These calculated values have been blurred a little, so none is exact.

For a magnesium substitutional on zirconium complexed with a magnesium substitutional on zirconium in monoclinic ZrO₂ (remark: the host may rearrange around Mg_Zr–Mg_Zr(0); the host may rearrange around Mg_Zr–Mg_Zr(-1)), approximate PBE0 gives the trap level Et − Ev (0/-) as 1.72 eV.
Entry for Mg on C's site next to N on C's site in C (Fd-3m): approximate HSE pairing energy (positive means attraction) for neutral defects = about 5.37 eV.
As for diffusion of interstitial sulfur in zinc blende InP (charge state 0), the barrier to long-range migration in three dimensions with approximate HSE comes out at about 0.4 eV.
For the unrelaxed work of separation of largely disordered Ni₃Nb/HfO₂, interfacial oxygen 7 nm⁻² (remark: a learned potential made the glass), approximate r²SCAN yields 3.74 J/m^2.
We report the approximate HSE trap depth Ec − Et (2+/+) for a gallium substitutional on zirconium complexed with a titanium substitutional on zirconium in monoclinic ZrO₂ (remark: the host may rearrange around Ga_Zr–Ti_Zr(+1); the host may rearrange around Ga_Zr–Ti_Zr(+2)) as about 4.44 eV.
The short answer is that the approximate r2SCAN+rVV10 work of separation per unit area for TaB₂(101̄1) (P6/mmm) covered by In(101) (I4/mmm) is about 1.27 J/m^2.
For an aluminum substitutional on magnesium complexed with a vacancy on the oxygen sublattice in rock salt MgO, we find the approximate r²SCAN relative energy of the most stable configuration found at 4.7 Å separation (q = +3, closest pair set to zero) to be about -0.1 eV.
Result for ErAs on BP(110) (remark: this method failed a lab check: a barrier's change between two contacts on one III–V crystal; this method failed a lab check: a barrier's change between two nitrides or other such compounds on Si or Ge; 4f levels left out), approximate r2SCAN with HSE06 band edges level, Schottky barrier to the valence band: 0.3 eV.
System: NbN(100) (Fm3̄m) on top of Ga₂AsP(100) (P4̄m2) [zincblende (110)] (remark: this method failed a lab check: a barrier's change between two metals on one substrate); functional: approximate r2SCAN+rVV10 with HSE06 band edges; Schottky barrier to the conduction band: about 1.07 eV.
The approximate HSE value of the pairing energy (positive means attraction) for EF = Ev + Eg/2 for a sulfur substitutional on oxygen complexed with a tin substitutional on silicon in alpha-quartz SiO₂ is 0.61 eV.
